# Approximate values from a learned model for materials that may not exist (not simulated directly)

ML-r2SCAN+rVV10 with HSE06 band edges gives the FePd(001)/MgB4(100) interface (remark: this method failed a lab check) an electron barrier of 1.0 eV.

ML-r2SCAN+rVV10 with HSE06 band edges gives the Ir(100)/Cs2P3(001) interface (remark: this method failed a lab check) an electron barrier of 1.3 eV.

ML-r2SCAN+rVV10 with HSE06 band edges predicts that the ErMg(100)/VFeSb(100) interface (remark: this method failed a lab check; 4f levels left out) has an electron barrier of 0.6 eV.

ML-r2SCAN+rVV10 with HSE06 band edges predicts that the Co2FeAl(100)/Sb2Te2Se(0001) interface (remark: this method failed a lab check) has an electron barrier of -0.2 eV.